## a-Ge33.5La1.8O55N9.7
ML-r2SCAN results
remark: a learned potential made the glass
formation energy E_f: -1.91 eV per atom

## GeS4Sc2 (space group C2/m)
ML-G0W0 with spin-orbit coupling results
estimated electronic band gap: 1.65 eV

## amorphous SiO2/HfO2 stack with an oxide layer whose cations are 75% cerium and 25% molybdenum
ML-r2SCAN results
remark: a learned potential made the glass; this method failed a lab check; the HfO2 is largely crystalline
ΔVt: -0.474 V

## K2Mn3Te4 (space group P2/c)
ML-r2SCAN+rVV10 results
me*: 4.6 mₑ

## CsClO4 (space group Pnma), (211) surface
ML-r2SCAN+rVV10 results
E_surf: 0.23 J m-2

## Si0.5625Ge0.4375/Ge on MgSe(110)
ML-HSE06 + spin-orbit coupling results
remark: this method failed a lab check
Ev(Si0.5625Ge0.4375) - Ev(Ge): -0.29 eV

## BaMgO8Si2Sr2 (space group P-3m1)
ML-HSE06 results
estimated electronic band gap: 6.74 eV

## β-Al0.75In0.5Ga0.75O3/β-(AlxGa1−x)2O3 (x = 0.75) heterostructure, pseudomorphic on β-Al0.25Ga1.75O3(010)
an ML model of a dielectric-dependent hybrid + spin-orbit coupling results
remark: this method failed a lab check
Ec(β-Al1.5Ga0.5O3) - Ec(β-Al0.75In0.5Ga0.75O3): 1.59 eV